Machine-learning estimates, not calculations

crystal & theory & work per unit area to separate the interface into two free surfaces [J/m2] \\
\hline
orthorhombic Y3Ge4 (001) grown on rhombohedral NiS (11-20) & surrogate r2SCAN+rVV10 & 2.07 \\